Within ML-r2SCAN, the Mg-Sc-Ti-Ni compound MgSc4Ti2Ni6 in Pmmm is found to have a predicted electronic band gap of 0.00 eV.